Estimates, from a fitted model

Each compound, then its ML-estimated Young's modulus [GPa]
HfC0.282B0.658, 352
Zr0.34Nb0.66C, 468
EuCo1.96Ni0.04As2, 103
TiH0.8648F0.0752, 155
LaAu2Pt2C, 117
H2Hf2C3N, 193
Bi9.36Ca0.92Pd4Sn2.64, 52
Mn3Cr3Si2TaO14, 180
Co21.31Sn1.69B6, 221
Nb0.74Co2.26, 265
Te2.04Mn0.96, 62
Co0.42Zr0.58C, 318
Sb2AgPt, 73
cubic Ta0.01V0.99C (Fm-3m), 459
Na2P3H7S9, 17.6
Ti0.93In0.07, 124
Rh2Pt7, 209
SrIn2Fe2O7, 169
LaPb, 66
V0.9Cr0.1C0.97, 444
Tb2MgSi2, 147
TaCrTl, 141
Ta0.48Fe0.52, 268
Sr2Al2Bi2As, 58
BaBH8N4, 35.4
Fm-3m Ti0.85Hf0.15C0.91, 443
TaTiCO, 334
RuC, 399
ClH6BrN2, 20.1
NbC0.696Si0.174, 360
hexagonal Ge2Y (P-62m), 92
Ti0.65Fe0.044Ta0.066V0.24C, 454